Machine-learning estimates, not calculations

Task: estimate the ML-predicted HSE06 result for Mg on Hf's site next to interstitial Ni in HfO2 in Pca21 (remark: shallow levels aren't counted).
Answer: E(3+/2+) - E<sub>VBM</sub> 0.51 eV

Task: estimate the surrogate HSE06 result for Se on O's site next to interstitial H in beta-Ga2O3 in C2/m (remark: shallow levels aren't counted).
Answer: E(3+/+) - E<sub>VBM</sub> 1.12 eV

Q: What does ML-HSE06 give for Nb on Si's site next to interstitial F in α-quartz SiO2 in P3221 (remark: shallow levels aren't counted)?
A: The E(-/2-) - E<sub>VBM</sub> is 6.96 eV.

Task: estimate the ML-predicted HSE06 result for Zr on La's site next to interstitial Cr in hexagonal La2O3 in P-3m1 (remark: shallow levels aren't counted).
Answer: E(4+/3+) - E<sub>VBM</sub> 1.8 eV

Q: What does ML-HSE06 give for a carbon atom occupying an oxygen lattice site next to interstitial hydrogen in rhombohedral perovskite lanthanum aluminum oxide (remark: shallow levels aren't counted)?
A: The E(+/0) - E<sub>VBM</sub> is 2.77 eV.

Task: estimate the estimated HSE06 result for a fluorine atom occupying a nitrogen lattice site next to interstitial iron in hexagonal boron nitride (remark: shallow levels aren't counted).
Answer: acceptor ionization energy (0/-) 4.47 eV

Q: What does ML-estimated HSE06 give for a germanium atom occupying a magnesium lattice site next to a scandium atom occupying a magnesium lattice site in periclase (magnesia) (remark: shallow levels aren't counted)?
A: The E(3+/+) - E<sub>VBM</sub> is 3.79 eV.

Q: What does ML-predicted HSE06 give for a substitutional tin dopant next to interstitial manganese in diamond (carbon) (remark: shallow levels aren't counted)?
A: The acceptor ionization energy (0/-) is 4.87 eV.